WP2 in contact with SiGe(110) | ML-r2SCAN with HSE06 band edges (remark: this method failed a lab check) | Schottky barrier Φn: 0.61 eV